ML-TASK predicts that LiAlGeSe4 [I-4] has a predicted band gap of 2.90 eV. ML-r2SCAN meta-GGA gives the (201) surface of Y11Rh4In9 [Cmmm] a surface energy of 1.16 J/m2. ML-r2SCAN meta-GGA predicts that rhombohedral CaFe<sub>2</sub>Si<sub>2</sub> [No. 146] has a resistivity at 300 K of 100 μΩ cm. ML-HSE06 hybrid DFT predicts that rhombohedral Li<sub>3</sub>YSe<sub>3</sub> [No. 148] has a predicted band gap of 3.45 eV. ML-r2SCAN meta-GGA gives YScWO6 [P-31c] an electronic permittivity of 4.57. ML-r2SCAN+rVV10 predicts that Ca10AuBi4 [I4/m] has a formation energy of -0.81 eV/atom. ML-r2SCAN+rVV10 with HSE06 band edges gives a cubic CdS(111)A/TiCoSb(110) heterostructure a valence offset (film less substrate) of -1.33 eV. ML-r2SCAN+rVV10 predicts that Al-terminated 211 MAX-type Ta<sub>2</sub>AlC(0001) covered by Li(110) (remark: this method failed a lab check) has a work of separation of 2.05 J/m². ML-r2SCAN meta-GGA predicts that amorphous Ta<sub>0.45</sub>Si<sub>0.31</sub>Al<sub>0.18</sub>Y<sub>0.06</sub>O<sub>1.479</sub>N<sub>0.417</sub> (remark: a learned potential made the glass) has a formation energy of -2.53 eV/atom. ML-r2SCAN+rVV10 gives amorphous Al<sub>0.51</sub>Si<sub>0.49</sub>O<sub>1.335</sub>N<sub>0.273</sub> (remark: a learned potential made the glass) a density of 2.81 g/cm³. ML-r2SCAN meta-GGA predicts that the Co<sub>2</sub>Si/Ge(001) metal-semiconductor junction has an interface energy of 1.44 J/m². ML-r2SCAN meta-GGA gives cubic Ti<sub>4</sub>Al<sub>2</sub>O [No. 227] a mean linear thermal expansion at 300 K of 8.3 ppm/K.